Machine-learning estimates, not calculations

ML-estimated HSE06 gives sulfur in place of one oxygen atom paired with interstitial copper in HfO2 (Pca21) (remark: shallow levels aren't counted) a +2/+1 thermodynamic level below the CBM of 3.89 eV.
estimated HSE06 predicts that lanthanum substituting for molybdenum paired with antimony at a molybdenum site in bulk 2H-MoS2 (remark: shallow levels aren't counted) has a 0/-1 thermodynamic level (from VBM) of 0.49 eV.
ML-estimated HSE06 gives Fe on W's site next to Ta on W's site in 2H-WS2 (P63/mmc) (remark: shallow levels aren't counted) a transition level above valence band (-1/-3) of 1.46 eV.
estimated HSE06 gives Si migration by the interstitial mechanism in BAs (F-43m) (zinc-blende, charge 0) a migration energy of 1.19 eV.